| Crystal | Theory | Remark | Work of separation [J/m²] |
|---|---|---|---|
| RaF₂(110)/ZnAs(010), fit 2 | ML-r²SCAN+rVV10 | this method failed a lab check | 0.47 |
| TiIr₃(111)/ThOTe(001) | ML-r²SCAN+rVV10 | this method failed a lab check | 1.58 |
| Li(100)/YNi₂(100) | ML-r²SCAN+rVV10 | this method failed a lab check | 1.89 |
| Pnma BaSi2O5(100) on I-42d CuInS2(103) | ML-r²SCAN+rVV10 | this method failed a lab check | 0.45 |
| CoAl(110)/Na(110) | ML-r²SCAN+rVV10 | this method failed a lab check | 1.40 |
| Pb(110)/Cu₂CdSnTe₄(001) | ML-r²SCAN+rVV10 | this method failed a lab check | 0.61 |
| SrGeTeO₆(0001)/Ta(111) | ML-r²SCAN+rVV10 | this method failed a lab check | 2.92 |
| NiS(02-21)/Nb₆C₅(11-1) | ML-r²SCAN+rVV10 | this method failed a lab check | 2.80 |
| Pt₂Si₃(10-10)/KLaTe₂(11-20), fit 2 | ML-r²SCAN+rVV10 | this method failed a lab check | 0.86 |
| Hf₅Te₄(100)/Ti₃B₄(001) | ML-r²SCAN+rVV10 | this method failed a lab check | 1.54 |
| Si₂CN₄(100)/hexagonal CdS(0001)A | ML-r²SCAN+rVV10 | this method failed a lab check | 0.89 |
| Co₂MnSi(110)/ZnSnP₂(110) | ML-r²SCAN+rVV10 | this method failed a lab check | 2.46 |
| YGe₃(001)/Si(111) | ML-r²SCAN+rVV10 | this method failed a lab check | 2.18 |
| Fe(110)/Pt(111) | ML-r²SCAN+rVV10 | this method failed a lab check | 5.33 |
| Au(111)/SnO₂(100) | ML-r²SCAN+rVV10 | this method failed a lab check | 0.74 |
| P63/mmc SrCuAs(11-20) on I41/a CaWO4(112) | ML-r²SCAN+rVV10 | this method failed a lab check | 0.91 |
| TaS₂(0001)/perovskite CaSnO₃(010) | ML-r²SCAN+rVV10 | this method failed a lab check | 0.55 |
| Im-3m Nb(110) on P-3m1 La2O3(0001) | ML-r²SCAN+rVV10 | this method failed a lab check | 1.70 |
| P63/mmc AlTi4N3(0001) on F-43m ZnSe(110), fit 2 | ML-r²SCAN+rVV10 | this method failed a lab check | 2.51 |
| AgScSe₂(0001)/tetragonal BaTiO₃(100) | ML-r²SCAN+rVV10 | this method failed a lab check | 0.95 |
| P42/nmc ZrO2(001) on P63/mmc TaS2(0001) | ML-r²SCAN+rVV10 | this method failed a lab check | 0.33 |
| BaMgF₄(010)/MgB₂(10-11) | ML-r²SCAN+rVV10 | this method failed a lab check | 0.72 |
| WN(10-12)/ThCu₂P₂(0001) | ML-r²SCAN+rVV10 | this method failed a lab check | 2.83 |
| LuMg(111)/KNbO₃(010) | ML-r²SCAN+rVV10 | this method failed a lab check | 2.69 |
| Se(10-10)/Ag₂BaSnS₄(010) | ML-r²SCAN+rVV10 | this method failed a lab check | 0.24 |
| AuSn(10-11)/YCu₅(10-10) | ML-r²SCAN+rVV10 | this method failed a lab check | 2.63 |
| TiW(110) [bcc (110)]/BaF₂(111), fit 3 | ML-r²SCAN+rVV10 | this method failed a lab check | 0.84 |
| CaHCl(001)/SrCaGe(001) | ML-r²SCAN+rVV10 | this method failed a lab check | 0.33 |
| SnS₂(0001)/MgAu(110), fit 4 | ML-r²SCAN+rVV10 | this method failed a lab check | 1.10 |
| I4/mmm Sr4As2O(101) on C2/c Nb2O5(111) | ML-r²SCAN+rVV10 | this method failed a lab check | 1.47 |
| P21/c Co2Al9(101) on Imma Zn2SnO4(001) [spinel (100)] | ML-r²SCAN+rVV10 | this method failed a lab check | 2.75 |
| Ge(111)/HfSiO₄(100), fit 4 | ML-r²SCAN+rVV10 | this method failed a lab check | 0.88 |